Surrogate-model predictions

ML-predicted r²SCAN+rVV10 predicts that Zr (10-10) on top of Ta (100) has a work of separation of 4.21 J/m².
ML-predicted r²SCAN+rVV10 gives P6/mmm SrAg5(0001) on I4/mcm Nb5Si3(110) a work of separation of 2.52 J/m².